This document contains no calculations or measurements, only machine-learned estimates of what each named method would give. Some random noise has been added.

In this work, the interface segregation energy (referenced to the dopant inside the semiconductor, negative if the best interface site attracts it) for the Hf/Ge(100) interface with the carbon interstitial (remark: an idealized interface) at the ML-estimated r2SCAN meta-GGA level is -3.6 eV.
Applied to the Pt(111)/Nb₂O₅(111) (B-type pentoxide structure) interface after the addition of an amount of fluorine equivalent to 0.20 ML (remark: this method failed a lab check: a work of adhesion's change between two substrates), ML-estimated r2SCAN+rVV10 gives the relaxed interfacial work of separation as 0.7 J m⁻².
The value we adopt for the ML-estimated r2SCAN meta-GGA minimum segregation energy (interface minus semiconductor interior, at the most favourable site) of the TiIr (relaxed from COD 1523519)/Ge(100) heterointerface hosting the manganese interstitial (remark: an idealized interface) is -2.0 eV.
Estimated binding energy (positive if they attract) (between neutral defects) for Ba on Cu's site next to N on O's site in Cu2O (Pn-3m) (ML-estimated HSE06 hybrid DFT): about 0.87 eV.
The ML-estimated HSE06 hybrid DFT prediction for the binding energy Eb (neutral pair from neutral constituents, positive = bound) of Ba on Ga's site next to interstitial Mn in zinc-blende GaP (F-43m) is 2.7 eV.
With ML-estimated HSE06 hybrid DFT, the total complex binding energy (summed formation energies of the neutral constituents minus that of the neutral cluster) for the Sb2AsV cluster in Ge (germanium) is 4.6 eV.
We report the ML-estimated HSE06 hybrid DFT pair binding strength (energy by which the neutral pair lies below its separate neutral constituents) for the first-neighbour pair formed by substitutional nickel on the Mo site and barium substituting for Mo in monolayer MoSe₂ as 1.5 eV.
The entry for Cr on the Zn site paired with Bi on the Te site in ZnTe (zinc telluride) records the ML-estimated HSE06 hybrid DFT pair binding energy (neutral pair from neutral constituents, > 0 is attractive) as 2.2 eV.
